orthorhombic Li2Cu(PO4)F (Pnma, no. 62) / ML-r2SCAN+U / energy by which FM order is favored over the best competing order -3 meV per magnetic atom
Hf2Al5Ga5RuRh (P6/mmm) / ML-DFT (r2SCAN) / spin polarisation at the Fermi level 2 %
monoclinic GaSi3C3N (Pm, no. 6) / ML-DFT (r2SCAN) / piezoelectric coefficient d_33 maximized over crystal orientation 1.2 pC/N
rhombohedral Cs2K2ZnSb2 (R-3m, no. 166) / ML-r2SCAN+rVV10 / electron mass m* in the basal (ab) plane 0.30 m_e
rhombohedral BeCrNiPb (R3m, no. 160) / ML-DFT (r2SCAN) / Poisson's ratio σ 0.309
orthorhombic LaGdO3 (Pnma, no. 62) / ML-r2SCAN shifted to the HSE06 gap / refractive index along the c axis at 589 nm 2.03
MgAlZn2P4Pd (P4/mmm), at 300 K / ML-DFT (r2SCAN) / percent of lattice heat conduction due to interband phonon tunneling 5.9
ThIr2C2 (P4/nmm) / ML-DFT (r2SCAN) / predicted energy gap including spin-orbit interaction 0.00 eV
triclinic C6H4O2PF (P-1, no. 2) / ML-r2SCAN+rVV10 shifted to the HSE06 gap / optical anisotropy Δn (589 nm) 0.36
Ba2RhLaN (P4/mmm) / ML-r2SCAN+rVV10 / ρλ along the worst axis 31.3 ×10⁻¹⁶ Ω m²
tetragonal Mg24Te2As2Au3S (I4mm, no. 107) / ML-DFT (r2SCAN) / DOS(E_F) 0.263 per eV per atom
triclinic KZn4Ga5S12 (P1, no. 1) / ML-r2SCAN, of the electrons alone, at long wavelengths / birefringence 0.038
ZrVTl4 (P4/mmm) / ML-DFT (r2SCAN) / magnitude of the spin polarization at the Fermi level 0.2 %
trigonal Sc3PtHf2 (P-3m1, no. 164) / ML-DFT (r2SCAN) / bulk modulus under hydrostatic loading 95 GPa
(10-11)-oriented trigonal K2PtC2 surface (P-3m1, no. 164), from the bulk band edges / ML-hybrid DFT (HSE06) / EA 1.63 eV
monoclinic LiTa(PO4)2 (C2/m, no. 12) / ML-DFT (r2SCAN) / birefringence 0.096
hexagonal SnYPb (P-6m2, no. 187) / ML-DFT (r2SCAN) / predicted energy gap including spin-orbit interaction 0.00 eV
orthorhombic CsCdAlF6 (Imma, no. 74) / ML-DFT (r2SCAN) / density 4.46 g/cm3
tetragonal V3TiRu4 (P4/mbm, no. 127) / ML-DFT (r2SCAN) / reflectance at a wavelength of 550 nm 60.0 %
orthorhombic MgIn4Bi2 (Cmmm, no. 65) / ML-r2SCAN+rVV10 / elastic stiffness constant C66 6.8 GPa
monoclinic InAs3S6 (P2_1/m, no. 11) / ML-r2SCAN+rVV10 / vib. free energy (600 K) -146 meV per atom
VNi9Si2 (P4/mmm) / ML-DFT (r2SCAN) / imaginary part of the interband dielectric function at 5 eV 7.32
monoclinic NaCa2ReO6 (P2_1/c, no. 14) / ML-r2SCAN and HSE06 / total integrated IR intensity 8950 km/mol
BNSeS3 (P1), at 300 K / ML-DFT (r2SCAN) / median speed of heat-carrying phonons 2.85 km s⁻¹